- Cs2Hf4O9 (C2/m, no. 12): ML-r2SCAN+rVV10 bulk modulus B 78 GPa
- CdGeN2 (P-1): ML-r2SCAN electronic dielectric constant 6.11
- AlGaAs (75% Al)/Ge heterojunction, coherently strained to (001)-oriented GaAs: ML-HSE06 + spin-orbit coupling (remark: this method failed a lab check) Ec(Ge) - Ec(Al0.75Ga0.25As) -0.14 eV
- CdP4 (P21/c), (100) surface: ML-r2SCAN ionisation energy 4.23 eV
- In14Ga6Te9P13 (P-3m1): ML-r2SCAN+rVV10 heat of formation -0.36 eV/atom
- orthorhombic BiInO3(010)/hexagonal Ru(0001) stack, lattice match 4: ML-r2SCAN+rVV10 (remark: this method failed a lab check) work of separation (WoS) 2.27 J/m²
- SiO2/HfO2 (amorphous, oxide dipole layer with Sr/Th = 50/50): ML-r2SCAN (remark: a learned potential made the glass; this method failed a lab check; the HfO2 is largely crystalline) threshold voltage shift ΔVth -0.797 V
- film of rhombohedral RbDyS2(10-14) on tetragonal SrMoO4(101): ML-r2SCAN+rVV10 with HSE06 band edges (remark: 4f levels left out) Ev(RbDyS2) - Ev(SrMoO4) 2.64 eV